Machine-learning estimates, not calculations

Mo5Ge3(110) deposited on Sn2S3(001) was studied in ML-estimated r²SCAN+rVV10 (remark: this method failed a lab check: work of separation), where its work per unit area to separate the interface into two free surfaces equals 1.88 J/m².
Within ML-estimated r²SCAN+rVV10, Im-3m Ta(100) on Im-3m Cr(100) is found to have a work per unit area to separate the interface into two free surfaces of 3.44 J/m².
Within ML-estimated r²SCAN+rVV10, CuAu(101) on Al2O3(11−20) (corundum structure) (remark: this method failed a lab check: a work of adhesion's change between two substrates) is found to have a reversible work per unit area to separate the interface into two free surfaces of 1.23 J/m².
Pd3Sn(100) deposited on LiAlSi(110) was studied in ML-estimated r²SCAN+rVV10 (remark: this method failed a lab check: work of separation), where its work per unit area to separate the interface into two free surfaces equals 3.38 J/m².
Within ML-estimated r²SCAN+rVV10, Cs2O(0001) deposited on Ca2ZnN2(001) is found to have a work per unit area to separate the interface into two free surfaces of 0.27 J/m².
Na(110) deposited on YZn(110) was studied in ML-estimated r²SCAN+rVV10, where its work per unit area to separate the interface into two free surfaces equals 0.94 J/m².
Pm-3m NbIr3(100) on P63/mmc TaS2(0001) was studied in ML-estimated r²SCAN+rVV10, where its work per unit area to separate the interface into two free surfaces equals 2.89 J/m².
Within ML-estimated r²SCAN+rVV10, HfO2(110) (polar orthorhombic hafnia type) with a NiAl(110) overlayer (remark: this method failed a lab check: a work of adhesion's change between two substrates) is found to have a reversible work per unit area to separate the interface into two free surfaces of 1.74 J/m².
hexagonal C(0001) deposited on CdCN2(01-12) was studied in ML-estimated r²SCAN+rVV10 (remark: this method failed a lab check: work of separation), where its work per unit area to separate the interface into two free surfaces equals 0.41 J/m².
Pm-3m CoAl(111) on Pm-3n V3Ge(111) was studied in ML-estimated r²SCAN+rVV10, where its work per unit area to separate the interface into two free surfaces equals 6.09 J/m².
Within ML-estimated r²SCAN+rVV10, CoPt(001) deposited on NbSb2(001) is found to have a work per unit area to separate the interface into two free surfaces of 4.32 J/m².
Within ML-estimated r²SCAN+rVV10, Pt(111) deposited on Ca3BiN(110) (remark: this method failed a lab check: work of separation) is found to have a work per unit area to separate the interface into two free surfaces of 1.78 J/m².